At the ML-DFT-HSE06 level, silver replacing nitrogen in Ti6Hf3Ge6N20 (space group C2, monoclinic) (remark: further charges may be stable) shows an ε(1+/0) − E$_v$ of 1.8 eV. According to ML-DD-RSH-CAM, a hydrogen interstitial (H$_\text{i}$) in RhSnS (space group P2$_1$/c) (remark: further charges may be stable) has an ε(1+/0) − E$_v$ of 0.4 eV. According to ML-DFT-HSE06, an oxygen-site vacancy (V$_\text{O}$) in ordered Sr$_{0.5}$Ca$_{0.5}$CrO$_4$ (space group I$\bar{4}$m2) (remark: further charges may be stable) has an ε(1+/0) − E$_v$ of 3.3 eV. At the ML-DFT-HSE06 level, the lithium self-interstitial (Li$_\text{i}$) in ordered K$_{0.25}$Li$_{0.75}$DyS$_2$ (space group R$\bar{3}$m) (remark: further charges may be stable; 4f levels left out) shows an ε(1+/0) − E$_v$ of 2.9 eV. According to ML-r2SCAN with HSE06 band edges, an aluminum-on-sulfur antisite defect (Al$_\text{S}$) in aluminium sulfide (space group C2/m) (remark: further charges may be stable) has an ε(1+/0) − E$_v$ of 2.2 eV. According to ML-r2SCAN with HSE06 band edges, a phosphorus-site vacancy (V$_\text{P}$) in ordered ZnGe$_{0.5}$Sn$_{0.5}$P$_2$ (space group I$\bar{4}$) (remark: further charges may be stable) has an ε(1+/0) − E$_v$ of 0.6 eV. At the ML-r2SCAN with HSE06 band edges level, the oxygen self-interstitial (O$_\text{i}$) in BiSc(BO$_3$)$_2$ (space group R$\bar{3}$) (remark: further charges may be stable) shows an ε(1+/0) − E$_v$ of 0.5 eV. According to ML-DD-RSH-CAM, chlorine on the oxygen site (Cl$_\text{O}$) in Ca$_3$Al$_3$NbSi$_2$O$_{14}$ (space group P321) (remark: further charges may be stable) has an ε(1+/0) − E$_v$ of 5.7 eV. At the ML-r2SCAN with HSE06 band edges level, interstitial S in In4Ag4TeS7 (space group P-1) (remark: further charges may be stable) shows an ε(1+/0) − E$_v$ of 0.4 eV. According to ML-DFT-HSE06, Al on Zn's site in ZnAl2Se4 (space group Fd-3m) (remark: further charges may be stable) has an ε(1+/0) − E$_v$ of 2.5 eV. According to ML-DFT-HSE06, the cadmium self-interstitial (Cd$_\text{i}$) in ordered Cd$_{0.8}$Zn$_{0.2}$Se (space group R3m) (remark: further charges may be stable) has an ε(1+/0) − E$_v$ of 1.6 eV. At the ML-r2SCAN with HSE06 band edges level, a hydrogen interstitial (H$_\text{i}$) in lutetium orthovanadate (space group I4$_1$/amd) (remark: further charges may be stable) shows an ε(1+/0) − E$_v$ of 3.4 eV. At the ML-DFT-HSE06 level, sulfur on the nitrogen site (S$_\text{N}$) in magnesium silicon nitride (space group I4$_1$/amd) (remark: further charges may be stable) shows an ε(1+/0) − E$_v$ of 4.6 eV. According to ML-r2SCAN with HSE06 band edges, the oxygen self-interstitial (O$_\text{i}$) in CaY$_2$O$_4$ (space group P2/m) (remark: further charges may be stable) has an ε(1+/0) − E$_v$ of 0.7 eV. At the ML-r2SCAN+rVV10 with HSE06 band edges level, chlorine on the selenium site (Cl$_\text{Se}$) in TeSe$_5$ (space group C2) (remark: further charges may be stable) shows an ε(1+/0) − E$_v$ of 0.6 eV. According to ML-r2SCAN with HSE06 band edges, the boron self-interstitial (B$_\text{i}$) in AcBN$_2$ (space group P$\bar{1}$) (remark: further charges may be stable) has an ε(1+/0) − E$_v$ of 2.5 eV.